These calculated values have been blurred a little, so none is exact

Crystal, Space group, Case, Functional, Remark, Result
orthorhombic HfO2 (hafnium oxide), "Pca21, #29", pair made of a La atom occupying a Hf lattice site and a missing O atom, approximate hybrid DFT (HSE06), -, binding energy (positive if they attract) (La_Hf(-1) + v_O(+1) → La_Hf–v_O(0)) 1.12 eV
β-gallium oxide, "C2/m, #12", pair made of a N atom occupying an O lattice site and interstitial Ga, approximate hybrid DFT (HSE06), N_O–Ga_i(+4) may not be converged, binding energy (positive if they attract) (Fermi level at the host's own trapped hole's level) -2.98 eV
monoclinic ordered Hf0.5Zr0.5O2, "Pc, #7", "pair made of a Mg atom occupying a Hf lattice site and a Sc atom occupying a Hf lattice site, ordered alloy phase", approximate hybrid DFT (HSE06), the host may rearrange around Mg_Hf–Sc_Hf(0); the host may rearrange around Mg_Hf(+1); a lower state of Mg_Hf(+1) may be missing, binding energy (positive if they attract) (Mg_Hf(+1) + Sc_Hf(-1) → Mg_Hf–Sc_Hf(0)) 1.05 eV
4H-silicon carbide, -, pair made of a Ga atom occupying a Si lattice site and F in an interstitial position, approximate hybrid DFT (HSE06), -, binding energy (positive if they attract) (Fermi level at mid-gap) -0.43 eV
wurtzite GaN, P63mc, Ca on Ga's site next to F on N's site, approximate hybrid DFT (HSE06), -, binding energy (positive if they attract) (Ca_Ga(-1) + F_N(+2) → Ca_Ga–F_N(+1)) 1.6 eV
alpha-alumina, -, pair made of a Cl atom occupying an O lattice site and a Ga atom occupying an Al lattice site, approximate hybrid DFT (HSE06), -, binding energy (positive if they attract) (Fermi level at mid-gap) -0.19 eV
m-zirconia, -, pair made of a Mg atom occupying a Zr lattice site and a Nb atom occupying a Zr lattice site, approximate hybrid DFT (HSE06), the host may rearrange around Mg_Zr–Nb_Zr(+1), binding energy (positive if they attract) (Mg_Zr(0) + Nb_Zr(+1) → Mg_Zr–Nb_Zr(+1)) 0.08 eV